ML estimates for known or invented materials (not first-principles results).

Formula, Symmetry, Functional, Remark, Degree of spin polarization of the current [%]
MnCu₂Pd₉Pt₃, "P3m1, #156", ML-DFT (r2SCAN), -, 12
Y12Co6Sn, Im-3, ML-DFT (r2SCAN), -, 15
U3Si4, R-3, ML-DFT (r2SCAN), -, -50
LaIrAl₁₁, "Imm2, #44", ML-DFT (r2SCAN), -, -1
Cu₁₅Ga, "P4/mmm, #123", ML-DFT (r2SCAN), -, 19
HfSc6Ga2CuPt2, P4/mmm, ML-DFT (r2SCAN), -, -2
HfZr₆Sc₉Fe₁₂, "F-43m, #216", ML-DFT (r2SCAN), -, 29
MgVNi₁₄, "P4/mmm, #123", ML-DFT (r2SCAN), -, 29
TaMnIr₂, "Fm-3m, #225", ML-DFT (r2SCAN), -, 21
LaTmNi6B6Ir24, R-3m, ML-DFT (r2SCAN), 4f moments left out, 6
Ca₆Pt₂Ir, "Immm, #71", ML-DFT (r2SCAN), -, -2
NbAl2Cu5Ir3Rh, Pmmn, ML-DFT (r2SCAN), -, 5
Mg₆Zn₃Ir₂Pt, "P2/m, #10", ML-DFT (r2SCAN), -, 19
NiIrCuGa, Pmmm, ML-DFT (r2SCAN), -, 11
Cr₃Mn₅, "Cmmm, #65", ML-DFT (r2SCAN), -, 46
MgCu₂Zn₂, "R-3m, #166", ML-DFT (r2SCAN), -, 27